Neither calculated nor measured, every value below is a machine-learned model's estimate of what the named method would find. Some random noise has been added.

For Ge containing interstitial Co and an interstitial S atom as nearest neighbours (remark: all defects neutral), ML-estimated HSE06 gives the defect-pair binding energy as about 1.34 eV.
Next is the Ni_Si substitutional defect adjacent to one Be atom in place of a host Ge atom in SiGe, ordered as zinc blende (the real alloy is random) (remark: all defects neutral), where ML-estimated HSE06 puts the binding energy at 0.21 eV.
When one H atom in an interstitial position added to the dopant-decorated vacancy B3V in Si is treated with ML-estimated HSE06, the capture energy (drop in energy on adding one neutral interstitial to the neutral cluster) is about 3.03 eV.
According to ML-estimated HSE06, the binding energy (cost of moving the two defects far apart, all species neutral) for the nearest-neighbour pair of the Zn-on-Ge substitution and Cu at a site normally held by Si in SiGe (F-43m) equals 1.3 eV.
The ML-estimated HSE06 number for the pairwise binding energy of the nearest-neighbour configuration of Sr substituting for Ge and C at a site normally held by Ge in Ge (Fd-3m) (remark: all defects neutral) is 1.12 eV.
If ML-estimated HSE06 is used for the Hf_i defect attached to a single BiV defect in Ge, the resulting trapping energy (energy released when the neutral cluster binds one more neutral interstitial) is 3.2 eV.
Question: For the 1NN complex of an interstitial Ta atom with a single Hf atom replacing Ge in SiGe (F-43m), what is the neutral binding energy (referenced to the two isolated neutral defects, positive if pairing is favoured) in ML-estimated HSE06? Answer: about 1.2 eV.
The ML-estimated HSE06 number for the defect binding energy (pair and separate parts all uncharged, positive means bound) of H at an interstitial site immediately neighbouring an extra Na atom between lattice sites in germanium is about 1.0 eV.
ML-estimated HSE06 predicts the defect-defect binding energy for Br on the Si sublattice next to interstitial Mn in SiGe, ordered as zinc blende (the real alloy is random) (remark: all defects neutral) to be about 1.5 eV.
The interstitial binding energy (relative to the existing neutral cluster and a distant neutral interstitial, positive if bound) for an interstitial S atom trapped by a vacancy with three P on neighbouring lattice sites in germanium, according to ML-estimated HSE06, is about 2.0 eV.
ML-estimated HSE06 puts the pair binding energy (energy of the isolated neutral defects minus that of the neutral pair) for vanadium on the Si sublattice in the first coordination shell of a single Al interstitial in SiGe at 1.67 eV.
In the case of substitutional Sb on the Ge site in the first coordination shell of Pd substituting for Si in SiGe, ordered as zinc blende (the real alloy is random), the binding energy (separated minus paired, all defects neutral) from ML-estimated HSE06 is about 1.6 eV.
With the ML-estimated HSE06 functional, the binding energy (energy released when two neutral defects form a neutral pair) for the 1NN complex of an interstitial Al atom with the Br_Si substitutional defect in SiGe, ordered as zinc blende (the real alloy is random) works out to about 3.0 eV.
If ML-estimated HSE06 is used for the vacancy-centred CGa3V cluster in Si, the resulting total association energy (energy released when the vacancy and all dopants come together, all species neutral) is 4.0 eV.
